formula	theory	result
Ga₂AsP(001) [zincblende (100)] deposited on Sr₃P₂O₈(01-12)	ML-r2SCAN+rVV10 with HSE06 band edges	valence band offset E_v(Ga₂AsP) − E_v(Sr₃P₂O₈) 4.0 eV
Ag₂SiS₃(10-1) deposited on BeSe(110), coincidence cell 2	ML-r2SCAN+rVV10 with HSE06 band edges	valence band offset E_v(Ag₂SiS₃) − E_v(BeSe) -0.1 eV
F-43m BAs(110) on Fd-3m Ge(100), fit 3	ML-r2SCAN+rVV10 with HSE06 band edges	valence band offset E_v(BAs) − E_v(Ge) -0.5 eV
cubic SrZrO₃(110) deposited on BaGeO₃(001)	ML-r2SCAN+rVV10 with HSE06 band edges	valence band offset E_v(SrZrO₃) − E_v(BaGeO₃) 1.0 eV